Machine-learning estimates (not calculations).

[ML-r²SCAN+rVV10 with HSE06 band edges] Cu(111) on top of V2O5(001): n-SBH = 0.49 eV